Sr3Al3Si2SbO14 (#150); ML-GW (G0W0@r2SCAN); predicted energy gap 7.2 eV
RaGeO3 (#140); ML-r2SCAN; bulk modulus B 77 GPa
Pt3Si(10-1)/Sr2GeSe4(100) Schottky contact; ML-r2SCAN+rVV10 with HSE06 band edges (remark: this method failed a lab check); Schottky barrier height for electrons 1.0 eV
LaThRu2 (I-4m2); ML-r2SCAN; modulus of rigidity 22 GPa
1L PdSe2 in contact with Cu(100); ML-r2SCAN+rVV10 with HSE06 band edges (remark: this method failed a lab check); Schottky barrier height for electrons 0.9 eV
I41/amd CaCrO4(101) on R-3m Ba3Nb2O8(01-12); ML-r2SCAN+rVV10 (remark: this method failed a lab check); interfacial work of separation 1.0 J m⁻²
amorphous Si15.4Nb10.2Al7.2O67.2; ML-r2SCAN+rVV10 (remark: a learned potential made the glass); Young's modulus (Y) 66 GPa
SeAg2In2 (#139); ML-r2SCAN; bulk modulus B 50 GPa
LaPd (#221), (2 2 1) face; ML-r2SCAN; work function 2.7 eV
KAlHP3O10 (P-1); ML-HSE06; predicted energy gap 7.6 eV
Ni2PdF6 (#136); ML-HSE06; predicted energy gap 3.7 eV
Th10Ni8As2P9 (#42); ML-r2SCAN; predicted energy gap 0.0 eV
indium(II) selenide (InSe) (#160), Cl-on-Se substitution (ClSe); ML-r2SCAN+rVV10 with HSE06 band edges (remark: further charges may be stable); E(0/+) - E_VBM 1.1 eV
amorphous Mg0.8Sc0.2O0.94N0.1 on Si; ML-r2SCAN with hybrid band edges (remark: a learned potential made the glass; this method failed a lab check); conduction band offset (CBO, barrier for electrons) 1.3 eV
In0.25Al0.75As0.125P0.875–Al0.625Ga0.375P0.75Sb0.25 heterointerface, coherently strained to (001)-oriented In0.375Al0.625As; ML-HSE06 + spin-orbit coupling (remark: this method failed a lab check); hole barrier from In0.25Al0.75As0.125P0.875 into Al0.625Ga0.375P0.75Sb0.25 -0.5 eV
La5Ni2Ir5Pd3 (#44); ML-r2SCAN; plasma frequency ωp 2.3 eV